Machine-learning estimates for possibly hypothetical materials:

At the ML-r2SCAN+rVV10 level, Bi₂Te₃ monolayer in contact with Ag(100) shows an energy per unit area to separate the interface into unrelaxed slabs of 0.8 J/m2.
At the ML-r2SCAN+rVV10 level, TiS₃ monolayer in contact with ZrSiTe shows an energy per unit area to separate the interface into unrelaxed slabs of 0.3 J/m2.
According to ML-r2SCAN+rVV10, MoSe₂ monolayer in contact with Nb₂CS₂ has an energy per unit area to separate the interface into unrelaxed slabs of 0.4 J/m2.
At the ML-r2SCAN+rVV10 level, h-BN monolayer in contact with Ag(111) shows an energy per unit area to separate the interface into unrelaxed slabs of 0.4 J/m2.